amorphous Hf63W21Co8Ge8 oxide by ML-r2SCAN+rVV10 (remark: a learned potential made the glass) → density ρ 7.73 g/cc
monoclinic Al$_3$NbLiP$_3$O$_{15}$ (Pm, #6) by ML-r2SCAN (remark: without LO-TO splitting) → maximum zone-center phonon frequency (no LO-TO splitting) 1224 cm^-1
monoclinic Bi$_4$Pd$_2$Ba$_3$ (C2/m, #12) by ML-r2SCAN+rVV10 → estimated electronic band gap 0.00 eV
orthorhombic ordered GeTe$_{2.25}$Se$_{0.75}$P (Imma, #74), (121) surface, from the bulk band edges by ML-HSE06 → VBM depth below vacuum 5.09 eV
Cs2Li2SeI14 (R-3) by ML-r2SCAN+rVV10 → estimated electronic band gap 1.47 eV
a-Te$_{59}$Sb$_{21}$Ge$_{20}$ by ML-r2SCAN+rVV10 (remark: a learned potential made the glass) → modulus of elasticity 22.6 GPa
Hf (10$\bar{1}$0)/1L-h-BN by ML-r2SCAN+rVV10 → unrelaxed interfacial cleavage energy 1.31 J m-2
BaCuBiSb (P4/nmm) by ML-r2SCAN+rVV10 → estimated electronic band gap 0.00 eV